- LaMg/a-Al2O3 gate stack: ML-r2SCAN (remark: a learned potential made the glass; this method failed a lab check) effective work function 3.4 eV
- SrGeF6 (R-3m), (0001) surface plane, from the bulk band edges: ML-r²SCAN+U ionization potential 8.9 eV
- Cu2AgIn (P4/mmm): ML-r2SCAN energy of formation 0.0 eV per atom
- Ni3Ag (Pmmn), (001) surface plane: an ML model of the study of adsorption in HSE06+D4 (starting from r²SCAN's structures) adsorption energy of O by HSE06+D4 0.7 eV
- Al-Sr-Si-O-N glass (cation ratio Al:Sr:Si = 79:13:8, N/(N+O) = 0.45): ML-r²SCAN+rVV10 (remark: a learned potential made the glass) density 3.3 g/cm³
- As–Sb–Te–Se glass (9 at.% As, 10 at.% Sb, 27 at.% Te and 54 at.% Se): ML-r²SCAN+rVV10 (remark: a learned potential made the glass) Young's modulus 17 GPa
- Rh4ZnGa2 (Cmcm), (151) surface plane: ML-r2SCAN work function 4.8 eV
- HoNi4B (P6/mmm): ML-r2SCAN plasma frequency 3.7 eV
- YCu2Ge2 (I4/mmm), (103) surface: ML-r2SCAN surface energy 1.1 J/m²
- amorphous P65Pb35 oxynitride with 50% N: ML-r²SCAN+rVV10 (remark: a learned potential made the glass) formation energy -1.5 eV/atom
- Ge/Si0.375Ge0.625 on Si0.125Ge0.875(001): ML-HSE06 with spin–orbit coupling (remark: this method failed a lab check) electron barrier from the first layer into the second -0.2 eV
- Th3As3Te (R3c), (01-12) surface plane: ML-r²SCAN+rVV10 surface energy 1.2 J/m²
- La3Pd4Si4C3 (I4/mmm): ML-r2SCAN bulk modulus 134 GPa
- Ga13O2N11 (I-4m2): ML-r2SCAN plasma frequency 2.3 eV
- Zr2W3B3 (P4/mbm), (210) surface plane: ML-r2SCAN work function 4.2 eV
- Ca(100)/orthorhombic SrZrO3(101) Schottky contact: ML-r²SCAN+rVV10 with HSE06 band edges (remark: this method failed a lab check) electron barrier 0.3 eV
- Sc2TiS5 (P21/m): ML-HSE06 estimated band gap 1.3 eV
- GdTaO4 (P2_1/c): ML-r2SCAN bulk modulus 166 GPa
- InSbS3 (Pnma), interstitial Ni, in the growth that favours it most: ML-r²SCAN+rVV10 with HSE06 band edges (remark: further charges may be stable) formation energy with Fermi level in mid gap 0.7 eV
- Ca4MgS5 (I4/m), palladium-for-sulfur substitution (Pd_S): an ML model of the study of a defect (r²SCAN, against HSE06's band edges) (remark: further charges may be stable) defect's formation energy in mid-gap, under the growth that favours it 2.0 eV
- Sn-In-Zn-O glass (cation ratio Sn:In:Zn = 35:33:32): ML-r2SCAN (remark: a learned potential made the glass) static dielectric constant 15
- Ba2InBiGe (P2_1/m): ML-r²SCAN+rVV10 plasma frequency 0.5 eV
- Sr9Ga6Cu2Si2O23 (P2_1/c): ML-DD-r²SCANH with spin-orbit coupling estimated band gap 4.4 eV
- CaO(100) covered by Rb2HgO2(001): ML-r²SCAN+rVV10 with HSE06 band edges valence offset (film less substrate) -0.2 eV